Rough figures, taken from calculations and perturbed at random

rock-salt titanium(III) nitride, H interstitial migration
functional: approximate r²SCAN
E_mig for 3D diffusion: 0.15 eV

fcc nickel, B interstitial migration
functional: approximate r²SCAN
E_mig for 3D diffusion: 1.3 eV